Surrogate-model predictions

{"formula": "litharge-type tin monoxide (001)/iron (110) interface", "xc": "estimated r²SCAN+rVV10", "remark": "this method failed a lab check: a work of adhesion's change between two substrates", "interface separation energy [J/m²]": 1.81}
{"formula": "niobium diantimonide (001) on a beryllium aluminate (100) substrate", "xc": "estimated r²SCAN+rVV10", "remark": "this method failed a lab check: work of separation", "work of separation per unit area [J/m²]": 1.63}